Machine-learning estimates, not calculations

Q: What does ML-predicted HSE06 give for a nearest-neighbor pair of a Ta_Hf substitution and a B atom occupying a Hf site in m-HfO2?
A: The binding energy of the complex formed via B_Hf(-1) + Ta_Hf(-1) → B_Hf–Ta_Hf(-2) is 0.43 eV.